# ML estimates for known or invented materials (not first-principles results)

When a Cu₂In₂SiS₆(010) slab in Cc, monoclinic is calculated with ML-r2SCAN+rVV10, the ionization potential (IP) is 5.50 eV.
We ran ML-r2SCAN on Ag₂Se in I4₁32, cubic and found that its rigidity modulus is 12.4 GPa.
When PbLu on top of a-HfO₂ is calculated with ML-r2SCAN (remark: a learned potential made the glass), the W_sep (unrelaxed) is 2.57 J m⁻².
We ran ML-r2SCAN on LaZn₂Ni₃Au₆ in P4/nmm, tetragonal and found that its plasma energy ħω_p is 4.00 eV.
When a-Nb₀.₃₅Ge₀.₂₇N₀.₂₄H₀.₁₄ (ρ = 2.638 g/cm³) is calculated with ML-r2SCAN+rVV10 (remark: a learned potential made the glass), the elastic modulus (E) is 177 GPa.
We ran ML-r2SCAN+rVV10 on Al3Sc(111) on Ti-ended CaTiO3(010) (orthorhombic perovskite structure) (remark: this method failed a lab check) and found that its interface separation energy is 1.47 J m⁻².
We ran ML-r2SCAN0 on Sr₂TiSiO₆ in Fm-3m, cubic and found that its high-frequency relative permittivity is 4.15.
When Pb migration by the vacancy mechanism in PbS in Pbcm (charge: 2, path: the easiest) is calculated with ML-r2SCAN+rVV10 on a learned potential's paths, the activation energy for migration is 0.89 eV.